Rough figures, taken from calculations and perturbed at random

1. 4H-SiC (space group P63mc), C interstitial beside a Mg atom occupying a Si site: approximate HSE06 (remark: Mg_Si–C_i(+2) can rearrange into a lower defect; Mg_Si–C_i can rearrange into a lower defect) equilibrium binding energy at the valence band's top 2.52 eV
2. monoclinic HfO2, Ba on Hf's site next to N on O's site: approximate HSE06 (remark: Ba_Hf–N_O(+4) may not be converged; the host may rearrange around Ba_Hf–N_O(+3); the host may rearrange around Ba_Hf–N_O(+4)) energy of the +4/+3 transition above the valence band top 0.55 eV
3. AlN, Ca_Al-V_Al pair in the -4 charge state, wurtzite: approximate r2SCAN (remark: The guest and the vacancy have formal charges of one sign, so they may repel, and be kept together only by the definition) migration enthalpy (within the (0 0 1) plane) 2.69 eV
4. GaN (space group P63mc), mobile interstitial S in the 0 charge state, wurtzite: approximate r2SCAN migration enthalpy (within the (0 0 1) plane) 0.62 eV
5. HfSiO4 (space group I41/amd), empty O lattice site paired with Ti occupying one Hf site at nearest-neighbour distance: approximate HSE06 (remark: some electrons of Ti_Hf–v_O(-3) may be the host's own; some electrons of v_O(-3) may be the host's own) Fermi-level-dependent binding energy at the conduction band's bottom -1.17 eV
6. zinc-blende CdTe, Br occupying one Te site as a nearest neighbour of a vacancy left by a missing Cd atom: approximate HSE06 binding energy (positive if they attract) (Br_Te(+1) + v_Cd(-2) → Br_Te–v_Cd(-1)) 0.74 eV
7. Hf0.5Zr0.5O2 in hafnia's polar orthorhombic form, with Hf and Zr in alternate (001) planes, complex of the C_O substitutional defect and a single Mg atom replacing Hf at nearest-neighbour separation: approximate HSE06 (remark: the host may rearrange around C_O(+4)) binding energy (positive if they attract) (Fermi level at mid-gap) 2.97 eV
8. Ge (space group Fd-3m), Cr migration by the interstitial mechanism, diamond-cubic, charge +1, unpaired electrons: 5: approximate r2SCAN migration barrier (in all three dimensions) 0.29 eV
9. zinc-blende ZnSe, nearest-neighbour pair of the Se vacancy and the Cl-on-Se substitution: approximate HSE06 (remark: the host may rearrange around Cl_Se–v_Se(0)) binding energy (positive if they attract) (between neutral defects) 0.91 eV
10. In0.5Ga0.5As, with In and Ga in alternate (001) planes (the real alloy is mostly random), C on As's site next to Zn on Ga's site: approximate HSE06 pair binding energy (C_As(-1) + Zn_Ga(-1) → C_As–Zn_Ga(-2)) -0.44 eV
11. CaF2 (space group Fm-3m), Na_Ca substitution paired with a vacant F site: approximate HSE06 reaction energy gain for Na_Ca(0) + v_F(+1) → Na_Ca–v_F(+1) 0.25 eV
12. ZrO2 (space group P21/c), vanadium migration by the interstitial mechanism, monoclinic, charge +2, unpaired electrons: 3: approximate DFT (r2SCAN) migration energy barrier along the [1 0 1] direction 2.49 eV
13. rock-salt MgO, nearest-neighbor pair of a V_O vacancy and a vacant Mg site: approximate HSE06 CBM-referenced depth of ε(+1/0) 5.91 eV
14. β-Si3N4 (space group P63/m), C at a N site paired with Si substituting for N: approximate HSE06 0/-2 level relative to the VBM 4.72 eV
15. bixbyite In2O3 (space group Ia-3), substitutional nitrogen on the oxygen sublattice next to a vacant indium site: approximate HSE06 reaction energy gain for N_O(+4) + v_In(0) → N_O–v_In(+4) 5.38 eV
16. C (space group Fd-3m), complex of a magnesium atom occupying a carbon site and a hydrogen interstitial: approximate HSE06 ε(+1/0) referenced to the valence band edge 1.27 eV
17. bixbyite Y2O3, substitutional germanium on the yttrium sublattice next to a silicon atom occupying an yttrium site: approximate HSE06 ε(+2/0) referenced to the valence band edge 3.52 eV
18. SnO (space group P4/nmm), C_O with a neighbouring V_O [0], tetragonal: approximate HSE06 rate-limiting migration barrier (within the (0 0 1) plane) 1.16 eV
19. InGaZnO4 (space group P2/m), nearest-neighbor pair of a missing O atom and substitutional Hf on the In sublattice, an ordered alloy: approximate HSE06 binding energy (positive if they attract) (between neutral defects) -0.08 eV
20. wurtzite ZnO, nearest-neighbor pair of a H_i interstitial and a Sn atom occupying a Zn site: approximate HSE06 binding energy in the neutral charge state 1.05 eV
21. alpha-Al2O3 (space group R-3c), Cl substituting for O paired with La substituting for Al: approximate HSE06 binding energy (positive if they attract) (Cl_O(+1) + La_Al(0) → Cl_O–La_Al(+1)) 0.69 eV
22. zinc-blende GaAs (space group F-43m), complex of S on the As sublattice and the B-on-Ga substitution at nearest-neighbour separation: approximate HSE06 pair binding energy for a Fermi level at mid-gap -0.43 eV
23. Si, diffusing Ta interstitials in the 0 charge state, diamond-cubic, unpaired electrons: 1: approximate HSE06 (remark: If the spin changes on the way, to 3 unpaired electrons, the barrier in r2SCAN could be as low as 2.43 eV; If the spin changes on the way, to 3 unpaired electrons, the barrier in HSE06 could be as low as 2.36 eV) long-range migration barrier (in all three dimensions) 2.45 eV
24. tetragonal SrTiO3, Fe substituting for Ti paired with a V_O vacancy: approximate HSE06 (remark: sensitive to the host's soft mode; the perfect host can distort, which the reference lacks) binding energy (positive if they attract) (between neutral defects) 2.72 eV